Machine-learning estimates, not calculations

When cubic Laves phase ZrW2 (100) deposited on monoclinic NbSb2 (001) is calculated with estimated r2SCAN+rVV10, the separation work is 3.94 J m-2. We ran estimated r2SCAN+rVV10 on Fm-3m Rh(111) on Fm-3m MgS(100) (remark: this method failed a lab check: work of separation) and found that its separation work is 1.55 J m-2.